Surrogate-model predictions:

Rh2S2IBr in Cm by ML-r2SCAN+rVV10 -> modulus of rigidity 24.0 GPa
cubic FeGe2 in No. 225, single Ge ↔ Fe site swap, charge: 0 by ML-r²SCAN -> total energy change on exchanging the positions of two nearby atoms 1.60 eV
calcium zirconate (001) with a SrAs(10-10) overlayer by ML-r2SCAN+rVV10 with HSE06 band edges -> valence-band offset (SrAs minus CaZrO3) 3.57 eV
orthorhombic BiGaS3 in No. 62, lead at the bismuth position (Pb_Bi) by ML-HSE (remark: further charges may be stable) -> trap level Et − Ev (−1/0) 0.45 eV